Compound; Method; Remark; Mean bond length ⟨d⟩ [angstrom]
amorphous Zn17Se52S31; ML-r2SCAN+rVV10; a learned potential made the glass; 2.312
a-Al23W62Zn15; ML-r2SCAN; a learned potential made the glass; 2.821
non-crystalline Hf0.66Si0.15Ge0.13Ga0.06O1.97; ML-r2SCAN+rVV10; a learned potential made the glass; 2.010
non-crystalline HfLaOxNy (Hf:La = 83:17, O:N = 87:13); ML-r2SCAN+rVV10; a learned potential made the glass; 2.193